{"formula": "calcium tantalum oxide (CaTa2O4)", "sg": "Pbcm", "case": "Ta_O, growth conditions most conducive to defect formation", "xc": "ML-r2SCAN with HSE06 band edges", "remark": "further charges may be stable", "ΔHf (EF = E_VBM + Eg/2) [eV]": 4.64}
{"formula": "Si3N4", "sg": "P63/m", "case": "B on Si's site, in the growth that favours it most", "xc": "ML-r2SCAN with HSE06 band edges", "remark": "further charges may be stable", "ΔHf (EF = E_VBM + Eg/2) [eV]": 1.21}
{"formula": "MgSiAs2", "sg": "I-42d", "case": "Ni_Mg, growth conditions most conducive to defect formation", "xc": "ML-r2SCAN with HSE06 band edges", "remark": "further charges may be stable", "ΔHf (EF = E_VBM + Eg/2) [eV]": 1.30}
{"formula": "strontium copper manganese oxide (Sr9Cu2Mn4O14)", "sg": "C2/m", "case": "Cu_Mn, growth conditions most conducive to defect formation", "xc": "ML-r2SCAN with HSE06 band edges", "remark": "further charges may be stable", "ΔHf (EF = E_VBM + Eg/2) [eV]": 0.54}
{"formula": "Bi2Ti4O11", "sg": "C2/c", "case": "Al on Ti's site, in the growth that favours it most", "xc": "ML-r2SCAN with HSE06 band edges", "remark": "further charges may be stable", "ΔHf (EF = E_VBM + Eg/2) [eV]": 0.26}
{"formula": "CuAs2Te", "sg": "Pbca", "case": "V_As, growth conditions most conducive to defect formation", "xc": "ML-r2SCAN+rVV10 with HSE06 band edges", "remark": "further charges may be stable", "ΔHf (EF = E_VBM + Eg/2) [eV]": 1.35}
{"formula": "Sc2S3", "sg": "Fddd", "case": "Mg on Sc's site, in the growth that favours it most", "xc": "ML-r2SCAN with HSE06 band edges", "remark": "further charges may be stable", "ΔHf (EF = E_VBM + Eg/2) [eV]": 0.49}
{"formula": "Ag2InAlSe4", "sg": "I-4", "case": "Mg on In's site, in the growth that favours it most", "xc": "ML-r2SCAN+rVV10 with HSE06 band edges", "remark": "further charges may be stable", "ΔHf (EF = E_VBM + Eg/2) [eV]": 0.32}
{"formula": "scandium arsenide (ScAs)", "sg": "F-43m", "case": "Cu_i", "xc": "an ML model of the study of a defect (r2SCAN+rVV10, against HSE06's band edges)", "remark": "further charges may be stable", "defect formation energy (DFE) with EF at the center of the band gap, under defect-favoring growth conditions [eV]": 0.78}
{"formula": "Al2InSbAs2", "sg": "Cmc21", "case": "C_As, growth conditions most conducive to defect formation", "xc": "ML-r2SCAN+rVV10 with HSE06 band edges", "remark": "further charges may be stable", "ΔHf (EF = E_VBM + Eg/2) [eV]": 1.48}
{"formula": "HfTiO4", "sg": "P2/c", "case": "F on O's site, in the growth that favours it most", "xc": "ML-r2SCAN with HSE06 band edges", "remark": "further charges may be stable", "ΔHf (EF = E_VBM + Eg/2) [eV]": -1.16}
{"formula": "Li2Mg2USe4S2", "sg": "C2/m", "case": "interstitial H", "xc": "an ML model of the study of a defect (r2SCAN+rVV10, against HSE06's band edges)", "remark": "further charges may be stable", "defect formation energy (DFE) with EF at the center of the band gap, under defect-favoring growth conditions [eV]": 0.86}
{"formula": "copper vanadium oxide (CuVO3)", "sg": "R-3", "case": "Si_V", "xc": "an ML model of the study of a defect (r2SCAN, against HSE06's band edges)", "remark": "further charges may be stable", "defect formation energy (DFE) with EF at the center of the band gap, under defect-favoring growth conditions [eV]": 1.58}
{"formula": "barium sulfide (BaS3)", "sg": "P-421m", "case": "F_S, growth conditions most conducive to defect formation", "xc": "ML-r2SCAN+rVV10 with HSE06 band edges", "remark": "further charges may be stable", "ΔHf (EF = E_VBM + Eg/2) [eV]": 1.09}
{"formula": "Fe2TiSi", "sg": "Fm-3m", "case": "Ga on Si's site, in the growth that favours it most", "xc": "ML-r2SCAN with HSE06 band edges", "remark": "further charges may be stable", "ΔHf (EF = E_VBM + Eg/2) [eV]": -0.07}
{"formula": "Zn4CdSe4S", "sg": "Imm2", "case": "Li_Zn", "xc": "an ML model of the study of a defect (r2SCAN, against HSE06's band edges, with one trapped carrier's self-interaction removed)", "remark": "further charges may be stable", "defect formation energy (DFE) with EF at the center of the band gap, under defect-favoring growth conditions [eV]": 0.02}